Surrogate-model predictions

Formula  Space group  System  Functional  Remark  +1/0 charge-state transition energy above the VBM [eV]
wurtzite GaN  P63mc  complex of Li substituting for Ga and Lu on the Ga site  ML-estimated HSE06  shallow levels aren't counted  0.1